Rough figures, taken from calculations and perturbed at random.

[approximate HSE] The 3D migration energy barrier Em for V_B-mediated La_B diffusion in zinc-blende BN (q=-3) is about 4.8 eV.
Approximate LDA (VASP, on a learned potential's structure) segregation energy per defect for a (10-14) grain boundary in Ru, second form, with O in hole 2: about -2.6 eV.
When a pair made of an O vacancy and O-site Cl in α-Al2O3 (No. 167) is treated with approximate r²SCAN, the pairing energy ((Cl_O–V_O)^0 formed from Cl_O^+ + V_O^-, energy released on pairing) is 0.9 eV.
The predicted pairing energy (neutral pair from neutral constituents, energy released on pairing) for a pair made of a Zn vacancy and a Ga-on-Zn antisite defect in InGaZnO4 (No. 10, an ordered alloy) (remark: the host may rearrange around v_Zn(0)), using approximate HSE, is about 2.4 eV.
As for HfNI on WTeS (remark: this method failed a lab check: barrier for holes), the ΔEv (WTeS relative to HfNI) with approximate r²SCAN+rVV10 with HSE06 band edges comes out at about -0.89 eV.
Modelling a pair made of In-site Mo and In-site Hf in bixbyite In2O3 (No. 206) with approximate HSE, one finds that the pairing energy (neutral pair from neutral constituents, energy released on pairing) is about -0.35 eV.
If approximate r²SCAN with hybrid band edges is used for GaN with an amorphous Hf0.7Ga0.3O1.13N0.48 overlayer (remark: a learned potential made the glass; this method failed a lab check: barrier for electrons), the resulting ΔEc (Hf0.7Ga0.3O1.13N0.48 relative to GaN) is 1.34 eV.
Question: For a Ca contact to AlGaAs2(110) (remark: this method failed a lab check: a barrier's change between two contacts on one III–V crystal; this method failed a lab check: a barrier's change between two nitrides or other such compounds on Si or Ge), what is the hole Schottky barrier in approximate r²SCAN with HSE06 band edges? Answer: 0.96 eV.
The approximate r²SCAN value of the Em along [0 0 1] for diffusion of interstitial Al in rutile GeO2 (q=+3) is about 0.81 eV.
[approximate r²SCAN] The energy for Si-site substitution in the third atomic layer of Si with respect to the main interfacial site for substitutional In on Ge or Si sites at the Si0.5Ge0.5/Si(001) interface (1.69×10¹⁴ per cm²) (remark: the alloy is an ordered stand-in) is 0.2 eV.
The approximate r²SCAN+rVV10 with HSE06 band edges value of the ΔEc (HfS2 relative to V2MoO8) for P-3m1 HfS2(0001) on Cmm2 V2MoO8(010) is about 0.4 eV.
Our approximate r²SCAN with HSE06 band edges estimate of the electron Schottky barrier for a Ca2In contact to 4H-SiC(0001) (remark: this method failed its lab check) is about 1.39 eV.
What does approximate r²SCAN give for the energy of the lowest-lying structure found with net charge -2 and pair distance 4.54 Å, referenced to the closest pair of a pair made of N-site P and Ga-site Li in wurtzite GaN (No. 186) (remark: Li_Ga–P_N can rearrange into a lower defect)? about 0.08 eV.
Our approximate HSE estimate of the shift in band alignment of In0.25Ga0.75As with respect to GaAs for Sc in place of Ga or In at the interface of In0.25Ga0.75As on GaAs(001) (1.56×10¹⁴ per cm²) is about 0.04 eV.
